Predictions of a model fitted to DFT for known or invented materials (not simulated directly).

a (110)-oriented Ca3SbN surface [Pm-3m, no. 221] (from the bulk band edges) was studied in ML-HSE06, where its valence band maximum below the vacuum level equals 1.88 eV.
a (100)-oriented OsScSr2O6 double perovskite surface (from the bulk band edges) was studied in ML-HSE06, where its valence band maximum below the vacuum level equals 5.47 eV.
Within ML-HSE06, a (110)-oriented RaHgO2 surface [I-42d, no. 122] (from the bulk band edges) is found to have a valence band maximum below the vacuum level of 4.80 eV.
Within ML-HSE06, a (103)-oriented Zr7HfBa8O24 surface [I4/mmm, no. 139] (from the bulk band edges) is found to have a valence band maximum below the vacuum level of 5.59 eV.
The (0001) surface of Ba3CrNp2O9 [P-3m1] (from the bulk band edges) was studied in ML-r²SCAN+U, where its valence band maximum below the vacuum level equals 2.95 eV.
Within ML-HSE06, a (31-2)-oriented NaTaP2O8 surface [C2/m, no. 12] (from the bulk band edges) is found to have a valence band maximum below the vacuum level of 9.39 eV.
Within ML-r2SCAN, a (010)-oriented Al2MgSiP4 surface [Pc, no. 7] (from the bulk band edges) is found to have a valence band maximum below the vacuum level of 5.73 eV.
Within ML-HSE06, a (110)-oriented GaBe2CuSe4 surface [I-42m, no. 121] (from the bulk band edges) is found to have a valence band maximum below the vacuum level of 5.84 eV.